A fitted model's guesses for materials that may not exist:

YRh₅ on top of InGaAs₂(110) by ML-r²SCAN → interfacial energy -0.69 J m⁻²
barium on top of gallium nitride (101̄0) by ML-r²SCAN → interfacial energy 0.48 J m⁻²
europium on top of In₂AsP(110) by ML-r²SCAN → interfacial energy -3.38 J m⁻²
MoNi4 on Ge(111) by ML-r²SCAN → interfacial energy 0.22 J m⁻²
RhGa on top of cadmium sulfide (0001̄) by ML-r²SCAN → interfacial energy 0.97 J m⁻²
YRh5 on β-Ga2O3(010) by ML-r²SCAN → interfacial energy 0.25 J m⁻²
Nb₅Sb₄ on top of c-BN(001) by ML-r²SCAN → interfacial energy 4.37 J m⁻²
nickel arsenide on top of gallium nitride (101̄0) by ML-r²SCAN → interfacial energy 1.63 J m⁻²
erbium monosilicide on top of cadmium sulfide (101̄0) by ML-r²SCAN → interfacial energy -1.25 J m⁻²
Sc₃Si₅ on top of gallium arsenide (110) by ML-r²SCAN → interfacial energy 0.17 J m⁻²
indium on top of boron arsenide (110) by ML-r²SCAN → interfacial energy 0.80 J m⁻²
vanadium dihydride on top of N-terminated diamond(100) by ML-r²SCAN → interfacial energy 2.24 J m⁻²
NbPtSi on top of gallium arsenide (110) by ML-r²SCAN → interfacial energy 1.27 J m⁻²
Hf₂Ni on top of germanium(110) by ML-r²SCAN → interfacial energy -0.02 J m⁻²
ErAu on top of AlGaN₂(0001) by ML-r²SCAN → interfacial energy 0.46 J m⁻²
dysprosium on top of zinc oxide (0001) by ML-r²SCAN → interfacial energy -7.10 J m⁻²
ScRh on top of β-Ga₂O₃(100) by ML-r²SCAN → interfacial energy -2.76 J m⁻²
nickel monoaluminide on top of 6H-SiC(0001̄) by ML-r²SCAN → interfacial energy 2.09 J m⁻²
Rh2Ge on Cd2SeTe(001) by ML-r²SCAN → interfacial energy 0.95 J m⁻²
ScB12 on N-terminated diamond(111) by ML-r²SCAN → interfacial energy 2.75 J m⁻²
HfNi₂Ga on top of boron phosphide (001) by ML-r²SCAN → interfacial energy 0.96 J m⁻²
rhodium monotelluride on top of AlGaN₂(101̄0) by ML-r²SCAN → interfacial energy 1.81 J m⁻²
NbPt2 on Ga2AsP(110) by ML-r²SCAN → interfacial energy 0.93 J m⁻²
Ta2Si on InAlP2(110) by ML-r²SCAN → interfacial energy 1.28 J m⁻²